Values estimated by a neural network.

bilayer NbBr₂ by ML-r2SCAN+rVV10 (remark: this method failed a lab check) => interlayer separation energy 0.231 J m⁻²
monoclinic CuPt₂Rh in #8 by ML-DFT-PBEsol => K0 259 GPa
β-(Al₀.₃₇₅Ga₀.₆₂₅)₂O₃–β-Al₀.₂₅In₀.₅Ga₁.₂₅O₃ heterointerface on a (001) β-In₀.₅Ga₁.₅O₃ substrate by an ML model of a dielectric-dependent hybrid + SOC (remark: this method failed a lab check) => hole barrier from the first layer into the second layer -0.10 eV
monolayer PdSe₂ in contact with Al(110) by ML-r2SCAN+rVV10 with HSE06 band edges (remark: this method failed a lab check) => n-type Schottky barrier height 0.87 eV